These calculated values have been blurred a little, so none is exact

Task: estimate the approximate HSE06 result for the Si-on-Hf substitution next to one Li atom in an interstitial position in monoclinic HfO2.
Answer: pair binding energy for a Fermi level at the host's own trapped hole's level 0.6 eV

Task: estimate the approximate HSE06 result for a single Ta atom replacing Hf paired with a vacant Hf site at nearest-neighbour distance in Hf0.5Zr0.5O2 in hafnia's polar orthorhombic form, with Hf and Zr in alternate (001) planes (remark: v_Hf can rearrange into a lower defect).
Answer: energy lowering upon pairing, Ta_Hf(+1) + v_Hf(-4) → Ta_Hf–v_Hf(-3) 1.25 eV

Q: What does approximate HSE06 give for Hf on the Al sublattice adjacent to Hf substituting for Al in α-Al2O3 (space group R-3c) (remark: some electrons of Hf_Al–Hf_Al(-3) may be the host's own; some electrons of Hf_Al(-2) may be the host's own)?
A: The energy released by the reaction Hf_Al(-2) + Hf_Al(-1) → Hf_Al–Hf_Al(-3) is 1.42 eV.

Task: estimate the approximate HSE06 result for zinc substituting for gallium beside carbon on the gallium site in alpha-GaN.
Answer: energy lowering upon pairing, C_Ga(+1) + Zn_Ga(0) → C_Ga–Zn_Ga(+1) 1.66 eV

Task: estimate the approximate HSE06 result for the C-on-O substitution next to F substituting for O in β-Ga2O3 (remark: C_O–F_O(+5) may not be converged; the host may rearrange around C_O–F_O(+3)).
Answer: transition level above valence band (+5/+3) 1.97 eV